This document contains no calculations or measurements, only machine-learned estimates of what each named method would give. Some random noise has been added.

ML-predicted r2SCAN puts the segregation energy (energy change on moving the dopant from inside the semiconductor to its most stable interface site) for B on the Si sublattice at the buried interface of WGe2-covered Si(110) (remark: an idealized interface) at -0.3 eV.
The segregation energy (best interface site versus semiconductor bulk, negative values favour pile-up) for one In atom in place of a host Si atom at the junction of Hf5Si3 and SiGe(110) (remark: an idealized interface), according to ML-predicted r2SCAN, is -0.8 eV.
Q: What is the ML-predicted r2SCAN interface segregation energy (lowest-energy interface site minus semiconductor bulk site) for the Ta_i defect placed at the Yb-on-SiGe(001) interface (remark: an idealized interface)? A: about -1.50 eV.
Method: ML-predicted r2SCAN; property: dopant segregation energy (positive if the dopant prefers the semiconductor interior to every interface site); structure: a single Ti interstitial at the Y/Si(111) interface (remark: an idealized interface); value: -1.0 eV.
ML-predicted r2SCAN puts the segregation energy per atom (most stable interface position minus a position inside the semiconductor) for interstitial vanadium where ZrSi2 meets Ge(111) (remark: an idealized interface) at about -2.5 eV.
At the ML-predicted r2SCAN level, the bulk-to-interface segregation energy for the Ag_i defect at the HfSi2/Ge(001) interface (remark: an idealized interface) is -2.3 eV.
For the Cl_i defect located at the SiGe(001)/amorphous HfO1.22N0.52 boundary (remark: an idealized interface; a learned potential made the glass), the ML-predicted r2SCAN segregation energy (minimum dopant energy over interface sites minus its energy within the semiconductor) is about -1.1 eV.
The ML-predicted r2SCAN number for the dopant segregation energy (positive if the dopant prefers the semiconductor interior to every interface site) of the Al-on-Si substitution sitting between the Be5Au film and the Si(110) surface (remark: an idealized interface) is -1.09 eV.
Note that the ML-predicted r2SCAN energy of segregation (dopant at the optimal interface site minus dopant in the semiconductor) for Ga on a host lattice site at the NbPt2/Si(111) interface (remark: an idealized interface) is -0.6 eV.
Turning to the C interstitial at the interface that Ge(001) forms with VNi2 (remark: an idealized interface), the ML-predicted r2SCAN segregation energy (final minus initial energy as the dopant leaves the semiconductor interior for the best interface site) amounts to -3.7 eV.
